An Y dopant on a S site (Y_S) in cubic sodium monosulfide in No. 225 (in the growth that favours it most) was studied in ML-r²SCAN with HSE06 band edges (remark: further charges may be stable), where its midgap formation energy equals 2.0 eV. orthorhombic In2SrBaSe5 in No. 29 (at 300 K) was studied in ML-r2SCAN meta-GGA, where its lattice contribution to thermal conductivity in the isotopically pure limit equals 0.8 W/(m K). Within ML-r2SCAN meta-GGA, a neutral Y monovacancy (V_Y) in cubic yttrium hexaboride in No. 221 (Y-rich) is found to have an E_form of 2.4 eV. silicon aluminum oxynitride glass (Al/(Si+Al) = 0.07, N/(N+O) = 0.37) was studied in ML-HSE06 hybrid DFT (remark: a learned potential made the glass), where its predicted gap with tail states equals 4.7 eV.